## amorphous Al2O3 covered by crystalline Ru3Ir, with 2 O/nm² at the interface
ML-r²SCAN results
remark: a learned potential made the glass
work of separation with slabs frozen at the interface geometry: 1.4 J m-2

## amorphous HfO2 covered by crystalline CrN, with 7 O/nm² at the interface
ML-r²SCAN results
remark: a learned potential made the glass
work of separation with slabs frozen at the interface geometry: 3.3 J m-2

## amorphous Al2O3 covered by crystalline Mo3Ta
ML-r²SCAN results
remark: a learned potential made the glass
work of separation with slabs frozen at the interface geometry: 2.4 J m-2

## amorphous Al2O3 covered by largely disordered BeW
ML-r²SCAN results
remark: a learned potential made the glass
work of separation with slabs frozen at the interface geometry: 2.9 J m-2

## amorphous HfO2 covered by Ti3Mo
ML-r²SCAN results
remark: a learned potential made the glass
work of separation with slabs frozen at the interface geometry: 3.8 J m-2

## amorphous ZrO2 covered by Mo3Y, with 7 O/nm² at the interface
ML-r²SCAN results
remark: a learned potential made the glass
work of separation with slabs frozen at the interface geometry: 3.6 J m-2

## amorphous ZrO2 covered by Mg3Au, with 2 O/nm² at the interface
ML-r²SCAN results
remark: a learned potential made the glass
work of separation with slabs frozen at the interface geometry: 3.0 J m-2

## crystalline Si3IrC4 on amorphous ZrO2
ML-r²SCAN results
remark: a learned potential made the glass
work of separation with slabs frozen at the interface geometry: 2.7 J m-2

## amorphous ZrO2 covered by CuTi, with 4.5 O/nm² at the interface
ML-r²SCAN results
remark: a learned potential made the glass
work of separation with slabs frozen at the interface geometry: 4.0 J m-2

## Ti3Lu on amorphous HfSiO4 with 4.5 O/nm² between them
ML-r²SCAN results
remark: a learned potential made the glass
work of separation with slabs frozen at the interface geometry: 2.7 J m-2

## crystalline Mo3ZrN4 on amorphous Al2O3 with 2 O/nm² between them
ML-r²SCAN results
remark: a learned potential made the glass
work of separation with slabs frozen at the interface geometry: 3.0 J m-2

## amorphous ZrO2 covered by In3Cu
ML-r²SCAN results
remark: a learned potential made the glass
work of separation with slabs frozen at the interface geometry: 0.4 J m-2

## amorphous ZrO2 covered by largely disordered Zr
ML-r²SCAN results
remark: a learned potential made the glass
work of separation with slabs frozen at the interface geometry: 4.5 J m-2

## amorphous Al2O3 covered by crystalline Hf3NbN4, with 4.5 O/nm² at the interface
ML-r²SCAN results
remark: a learned potential made the glass
work of separation with slabs frozen at the interface geometry: 4.6 J m-2

## amorphous Al2O3 covered by Si
ML-r²SCAN results
remark: a learned potential made the glass
work of separation with slabs frozen at the interface geometry: 1.8 J m-2

## amorphous HfO2 covered by V3W
ML-r²SCAN results
remark: a learned potential made the glass
work of separation with slabs frozen at the interface geometry: 3.5 J m-2

## amorphous ZrO2 covered by crystalline SbC, with 4.5 O/nm² at the interface
ML-r²SCAN results
remark: a learned potential made the glass
work of separation with slabs frozen at the interface geometry: 2.6 J m-2

## amorphous Al2O3 covered by BiCa, with 7 O/nm² at the interface
ML-r²SCAN results
remark: a learned potential made the glass
work of separation with slabs frozen at the interface geometry: 2.6 J m-2

## NbIr on amorphous ZrO2 with 4.5 O/nm² between them
ML-r²SCAN results
remark: a learned potential made the glass
work of separation with slabs frozen at the interface geometry: 4.0 J m-2

## amorphous ZrO2 covered by HfPb
ML-r²SCAN results
remark: a learned potential made the glass
work of separation with slabs frozen at the interface geometry: 1.8 J m-2

## AuHf on amorphous ZrO2
ML-r²SCAN results
remark: a learned potential made the glass
work of separation with slabs frozen at the interface geometry: 3.5 J m-2

## amorphous Al2O3 covered by Al3Si
ML-r²SCAN results
remark: a learned potential made the glass
work of separation with slabs frozen at the interface geometry: 1.8 J m-2

## Os3Ru on amorphous ZrO2
ML-r²SCAN results
remark: a learned potential made the glass
work of separation with slabs frozen at the interface geometry: 2.3 J m-2

## amorphous Al2O3 covered by Ag3Ir, with 2 O/nm² at the interface
ML-r²SCAN results
remark: a learned potential made the glass
work of separation with slabs frozen at the interface geometry: 1.6 J m-2